Values estimated by a neural network for possibly hypothetical materials (not simulated directly)

When a-Si0.89Y0.07Ge0.04O1.965 is calculated with ML-r2SCAN+rVV10 (remark: a learned potential made the glass), the E_form is -2.97 eV/atom.

When a-Ti0.47W0.23Co0.18N0.12 is calculated with ML-r²SCAN (remark: a learned potential made the glass), the E_form is -0.29 eV/atom.

We ran ML-r2SCAN+rVV10 on a-Ti0.52Hf0.44Ta0.04O2.02 (remark: a learned potential made the glass) and found that its E_form is -3.48 eV/atom.

When amorphous C90B7N3 at 3.268 g/cm³ is calculated with ML-r2SCAN+rVV10 (remark: a learned potential made the glass), the E_form is 0.56 eV/atom.